Machine-learning estimates, not calculations

When Ag(100) on a PtSb(101̄0) substrate is calculated with estimated r2SCAN+rVV10, the W_sep is 1.4 J/m2. We ran estimated r2SCAN+rVV10 on I4/mcm Mo5Si3(110) on P63/mmc Cr2AlC(0001) and found that its W_sep is 5.14 J/m2. When B₁₃C₂(0001) on a Ge₂ON₂(100) substrate is calculated with estimated r2SCAN+rVV10 (remark: this method failed a lab check: work of separation), the W_sep is 3.6 J/m2. We ran estimated r2SCAN+rVV10 on PrOBr(001) on a cubic C(100) substrate and found that its W_sep is 0.53 J/m2. We ran estimated r2SCAN+rVV10 on NbGa₃(001) on a MoO₃(100) substrate (remark: this method failed a lab check: work of separation) and found that its W_sep is 1.95 J/m2. We ran estimated r2SCAN+rVV10 on LaSe(100) on a ZrN(100) substrate and found that its W_sep is 0.96 J/m2. When body-centered cubic W(110) on a CaNb₂O₆(010) substrate is calculated with estimated r2SCAN+rVV10 (remark: this method failed a lab check: work of separation), the W_sep is 1.86 J/m2. We ran estimated r2SCAN+rVV10 on HoHg(110) on a PrB₆(111) substrate and found that its W_sep is 2.09 J/m2. When K(100) on a Sb₂Te(0001) substrate is calculated with estimated r2SCAN+rVV10, the W_sep is 0.81 J/m2. When YOF(0001) with an Ir(111) overlayer is calculated with estimated r2SCAN+rVV10 (remark: this method failed a lab check: a work of adhesion's change between two substrates), the W_sep is 0.52 J/m2. When HfN(100) on a WP₂(010) substrate is calculated with estimated r2SCAN+rVV10, the W_sep is 2.06 J/m2. When YPt₃(100) on a HfTe₃(001) substrate is calculated with estimated r2SCAN+rVV10, the W_sep is 1.71 J/m2. We ran estimated r2SCAN+rVV10 on Ti₃AlN(110) on a ZnGa₂O₄(110) substrate (remark: this method failed a lab check: work of separation) and found that its W_sep is 3.47 J/m2. We ran estimated r2SCAN+rVV10 on P21212 Pd7Se4(100) on I4/mmm Ba4Sb2O(001) (remark: this method failed a lab check: work of separation) and found that its W_sep is 1.59 J/m2. When polar orthorhombic hafnia-type ZrO₂(210) with a Fe(110) overlayer is calculated with estimated r2SCAN+rVV10 (remark: this method failed a lab check: a work of adhesion's change between two substrates), the W_sep is 1.41 J/m2. We ran estimated r2SCAN+rVV10 on P63/mmc MnSb(10-10) on R-3m B6P(10-11) (remark: this method failed a lab check: work of separation) and found that its W_sep is 2.13 J/m2. When P-62m TaN(10-10) on Pm-3m RuAl(100) is calculated with estimated r2SCAN+rVV10, the W_sep is 5.67 J/m2. When Fm-3m Al(110) on P4132 Nb3Al2C(110) is calculated with estimated r2SCAN+rVV10, the W_sep is 3.24 J/m2. We ran estimated r2SCAN+rVV10 on Fe₃Al₂Si₄(010) on a Pd₂Si(101̄0) substrate and found that its W_sep is 3.51 J/m2. When P-3m1 ZrTe2(0001) on P6/mmm LaZn5(11-21) is calculated with estimated r2SCAN+rVV10, the W_sep is 0.95 J/m2. We ran estimated r2SCAN+rVV10 on R-3m Y2C(0001) on I4/mmm TiGa3(112) and found that its W_sep is 2.49 J/m2. When Cu₃Al(100) on a LaMg₃(110) substrate is calculated with estimated r2SCAN+rVV10, the W_sep is 2.28 J/m2. We ran estimated r2SCAN+rVV10 on LaCuOS(102) on a cubic CdS(110) substrate and found that its W_sep is 0.82 J/m2. When Fm-3m ZrB12(100) on Pnma Cr3C(011) is calculated with estimated r2SCAN+rVV10, the W_sep is 5.11 J/m2. When NbPd₃(001) on a TlInS₂(0001) substrate is calculated with estimated r2SCAN+rVV10 (remark: this method failed a lab check: work of separation), the W_sep is 0.99 J/m2. When Fm-3m Cu(111) on P-3m1 Co2AlSi2(01-11) is calculated with estimated r2SCAN+rVV10, the W_sep is 2.89 J/m2. We ran estimated r2SCAN+rVV10 on Ni₃S₂(011̄2) on a LaInO₃(001) substrate (remark: this method failed a lab check: work of separation) and found that its W_sep is 1.29 J/m2. We ran estimated r2SCAN+rVV10 on MnPt(001) on a CoAl₂O₄(100) substrate (remark: this method failed a lab check: work of separation) and found that its W_sep is 2.74 J/m2. We ran estimated r2SCAN+rVV10 on ZrTe₂(0001) on a Na(111) substrate and found that its W_sep is 0.87 J/m2. When Nb₆C₅(110) on a HfRu(110) substrate is calculated with estimated r2SCAN+rVV10, the W_sep is 3.72 J/m2. We ran estimated r2SCAN+rVV10 on Mo(110) on a CuScS₂(112̄0) substrate (remark: this method failed a lab check: work of separation) and found that its W_sep is 2.33 J/m2. We ran estimated r2SCAN+rVV10 on MnGa(001) on a GaAs(110) substrate (remark: this method failed a lab check: work of separation) and found that its W_sep is 2.26 J/m2.